Q: What does ML-r2SCAN give for LaCoRhCu (Pmmm)?
A: The ωp,max is 3.8 eV.